Machine-learning estimates, not calculations

{"formula": "baddeleyite-type hafnium dioxide", "case": "H-Cr pair (H(i)–Cr(i))", "xc": "estimated HSE06 hybrid DFT", "remark": "shallow levels aren't counted", "double acceptor level (-2/-1) below Ec [eV]": 0.37}